1. SmIn3S6 [P2_1/m]: ML-r²SCAN vibrational frequency with the highest IR intensity 183 1/cm
2. Ca(BF$_4$)$_2$ [P2$_1$/c, #14]: ML-r2SCAN and HSE06 vibrational frequency with the highest IR intensity 1024 1/cm
3. NaLiAl$_2$Te$_4$ [I-42m, #121]: ML-r2SCAN+rVV10 and r2SCAN vibrational frequency with the highest IR intensity 294 1/cm
4. Na$_2$Cu$_5$Si$_4$O$_{14}$ [P-1, #2]: ML-PBEsol+U vibrational frequency with the highest IR intensity 921 1/cm
5. RbVS2O8 [C2/m]: ML-r2SCAN+U and HSE06 vibrational frequency with the highest IR intensity 1006 1/cm
6. Ag2HgSnTe2Se2 [C2]: ML-r2SCAN+rVV10 and r2SCAN vibrational frequency with the highest IR intensity 194 1/cm
7. Na2Ti6O13 [C2/m]: ML-r²SCAN vibrational frequency with the highest IR intensity 401 1/cm
8. Ca12Bi4PN3 [Im-3m]: ML-r2SCAN+rVV10 and r2SCAN vibrational frequency with the highest IR intensity 326 1/cm